compound, symmetry, method, valence-band hole effective mass within the ab plane [m0]
ScNb₃(PO₄)₆, R3, ML-DFT (r2SCAN), 14.4
SrAgInF₆, P4₂nm, ML-DFT (r2SCAN), 7.3
ordered Cd₀.₅Zn₀.₅GeAs₂, I4̄, ML-DFT (r2SCAN), 0.34
Mg2SeS, R3m, ML-r2SCAN+rVV10, 1.15
TiTaGeO₆, P4₂nm, ML-r2SCAN+U, 8.0
Ba₂ZnSi₂O₇, P4̄2₁m, ML-DFT (r2SCAN), 4.6
InSnTaO₆, P3̄1c, ML-DFT (r2SCAN), 8.3
MgNb₃(AsO₄)₆, R3, ML-DFT (r2SCAN), 15.1
KEuZn2F8, I422, ML-DFT (r2SCAN), 19.3
Na₅SbO₂Se, P6₃/m, ML-DFT (r2SCAN), 5.8
MoInV₂O₆, R3, ML-r2SCAN+U, 5.9
Ga₄GeS₄, I4̄, ML-r2SCAN+rVV10, 1.37
Li₃BiAs₂, P3̄m1, ML-DFT (r2SCAN), 0.44
Sr₅Gd₈Zn₄O₂₁, I4/m, ML-DFT (r2SCAN), 3.3
Pt₂Rb₁₄Ga₃O₈F₁₅, R3̄, ML-DFT (r2SCAN), 38
CdSnMoO₆, P4₂nm, ML-DFT (r2SCAN), 2.05
ordered Na₀.₅Rb₀.₅BaBi, P4mm, ML-r2SCAN+rVV10, 1.07
SrVNbO₆, P312, ML-r2SCAN+U, 2.41
K₂AgCl₃, R3̄, ML-r2SCAN+rVV10, 7.7
FrBiF₆, R3̄, ML-DFT (r2SCAN), 16.7
CoTaReO₆, P4₂nm, ML-r2SCAN+U, 3.8
NaMnCrCl₆, P3̄1c, ML-r2SCAN+U+rVV10, 8.9
K₄AgCl₆, P4/mnc, ML-r2SCAN+rVV10, 6.2
ordered Na₀.₅Rb₀.₅SrSb, P4mm, ML-r2SCAN+rVV10, 1.74
BaAlPO₅, P3₂21, ML-DFT (r2SCAN), 5.3
Co2(SO4)3, R-3c, ML-r2SCAN+U, 7.2
Pd₂In₁₄Cu₃O₈F₁₅, R3̄, ML-DFT (r2SCAN), 10.7
Rb₄Sb₃US₈, P422, ML-r2SCAN+rVV10, 27.7
In₂CsScCl₆, R3̄, ML-r2SCAN+rVV10, 3.2
Gd₃CuSiO₇, P6₃, ML-DFT (r2SCAN), 6.1
Ca3N2, P63/mmc, ML-DFT (r2SCAN), 2.05
YBiRh2O6, R3, ML-r2SCAN+U, 3.08